Properties predicted by machine learning for known or invented materials (not calculations):

According to ML-r²SCAN+rVV10, amorphous arsenic-tellurium-sulfur (13 at.% As, 38 at.% Te and 49 at.% S) (remark: a learned potential made the glass) has an average CN of 2.2.
At the ML-DFT-r2SCAN level, cobalt-tantalum-zirconium metallic glass (66 at.% Co, 21 at.% Ta and 13 at.% Zr) (remark: a learned potential made the glass) shows an average CN of 12.4.